| compound | symmetry | case | functional | remark | result |
|---|---|---|---|---|---|
| YIr2(111) [Fd-3m]/copper aluminum ditelluride (001) [I-42d] | - | - | ML-r²SCAN+rVV10 | this method failed a lab check | ideal work of separation (W_sep) 2.43 J/m2 |
| monolayer SnSe on graphite | - | - | ML-r²SCAN+rVV10 with HSE06 band edges | this method failed a lab check | electron barrier height 1.34 eV |
| zinc sulfide | Fm-3m | Zn diffusion via vacancies, ion charge: 2, path: the easiest | ML-HSE06 on a learned potential's paths | - | migration energy barrier 0.78 eV |
| Li2NaC3 | P-4n2 | - | ML-DFT-r2SCAN | - | electronic contribution to the dielectric constant from r2SCAN 3.30 |
| Ti3Cu4 deposited on germanium(111) | - | - | ML-r²SCAN with HSE06 band edges | this method failed a lab check | electron barrier height 0.48 eV |
| Ti5Se4(110) [I4/m]/Ag2GeS3(100) [Cmc21] | - | - | ML-r²SCAN+rVV10 | this method failed a lab check | ideal work of separation (W_sep) 0.64 J/m2 |
| RbBa3Al7Se13S | P1 | - | ML-DFT-HSE06 | - | predicted electronic band gap 3.74 eV |
| 68.2SiO2-11.7Sc2O3-20.1BaO glass (mol%) | - | - | ML-r²SCAN+rVV10 | a learned potential made the glass | mass density ρ_m 3.29 g cm⁻³ |
| FrGaSe2 | C2/c | (10-1)-oriented surface | ML-r²SCAN+rVV10 | - | ionization energy 4.81 eV |
| In3AsSe3 | Pmn21 | (110)-oriented surface | ML-r²SCAN+rVV10 | - | ionization energy 5.79 eV |
| manganese sulfide | P42/m | (210)-oriented surface | an ML model of the study of adsorption in HSE06+D4 (starting from r²SCAN's structures) | - | C adsorption energy (HSE06+D4) 4.39 eV |
| Mg3Pd2Te | I4/mmm | - | ML-DFT-r2SCAN | - | bulk modulus K 42.9 GPa |
| Cu2CoTiS4 | I-42m | (101)-oriented surface, from the bulk band edges | ML-DFT-HSE06 | - | ionization energy 6.46 eV |
| Al0.6875Ga0.3125P0.625Sb0.375/Al0.4375Ga0.5625As on GaAs(001) | - | - | ML-HSE06 + spin-orbit coupling | this method failed a lab check | conduction-band offset (Al0.4375Ga0.5625As minus Al0.6875Ga0.3125P0.625Sb0.375) 0.24 eV |
| Ta7Be2ZnP6 | C2/m | - | ML-DFT-PBEsol | - | ρ(300 K) 52 μΩ·cm |
| β-mercuric chromate | - | - | ML-r²SCAN+U and HSE06 | - | ε(0) 10.0 |
| GaAs0.125P0.625Sb0.25/Al0.875Ga0.125As0.0625P0.9375 on In0.125Al0.875P(110) | - | - | ML-HSE06 + spin-orbit coupling | this method failed a lab check | conduction-band offset (Al0.875Ga0.125As0.0625P0.9375 minus GaAs0.125P0.625Sb0.25) -0.28 eV |
| PrYCu3Ag3 | Pm | (001)-oriented surface | ML-DFT-r2SCAN | - | electron work function 3.72 eV |
| amorphous P11Se74Hf15 | - | - | ML-r²SCAN+rVV10 | a learned potential made the glass | Young's modulus (Y) 20.5 GPa |
| Re in Cu at 500 K | - | - | ML-DFT-r2SCAN | - | free energy change per solute atom on segregation from the bulk to grain boundaries -0.26 eV |
| Ge2NiRu5B2 | P4/mmm | B diffusion via vacancies, path: the easiest | ML-r²SCAN on a learned potential's paths | - | migration energy barrier 2.34 eV |
| calcium orthotellurate | Cmc21 | - | ML-DFT-r2SCAN | - | shear modulus G 51 GPa |
| LaGaN2 | Pna21 | - | ML-DFT-r2SCAN | - | predicted electronic band gap 2.42 eV |
| monolayer PtSe2 on Sn(100) | - | - | ML-r²SCAN+rVV10 | - | W_ad (unrelaxed) 0.49 J/m2 |